Machine-learning estimates, not calculations

compound & space group & case & functional & remark & result \\
\hline
monoclinic HfO2 & P21/c & Cu on Hf's site next to Y on Hf's site & ML-DFT-HSE06 & - & binding energy (positive if they attract) (between neutral defects) 1.12 eV \\
4H-SiC & P63mc & Mo on Si's site next to Ti on Si's site & ML-estimated DFT-HSE06 & shallow levels aren't counted & transition level below conduction band (-1/-2) 0.03 eV \\
baddeleyite (ZrO2) & - & pair made of a Hf-on-Zr substitution and a C-on-Zr substitution (Hf_Zr–C_Zr) & estimated DFT-HSE06 & shallow levels aren't counted & transition level above valence band (0/-2) 4.12 eV \\
alpha-quartz SiO2 & P3221 & Sc on Si's site next to Sn on Si's site & ML-DFT-HSE06 & - & binding energy (positive if they attract) (between neutral defects) 0.2 eV \\
cubic diamond (C) & - & pair made of Ge at a substitutional site and Au at a substitutional site (Ge_C–Au_C) & surrogate DFT-HSE06 & - & binding energy (positive if they attract) (between neutral defects) 1.23 eV \\